In the case of BaV6CdAs4P2, the room-temperature ML-estimated Debye θ is 286 K.
Input parameters for Hf0.74Zr0.26C0.96: ML-estimated characteristic Debye temperature = 590 kelvins
Cr3Co3C2 has an ML-estimated Debye temperature Θ_D of 410 K.
Lab notebook, p. 12: Rb3S4, ML-estimated Debye temperature = 206 K
Mo0.39Au0.61 has an ML-estimated Debye temperature Θ_D of 270 K.
Table 1. Selected properties of CuRh2Se3.87Te0.13 [Fd-3m]. ML-estimated Debye temperature: 201 K
Re: ML-estimated Debye temperature Θ_D of CeCo2GeP
It's 390 K.